formula	theory	remark	unrelaxed work of separation [J/m²]
crystalline Ti3VN4/HfO2 interface	ML-DFT (r2SCAN)	a learned potential made the glass	1.71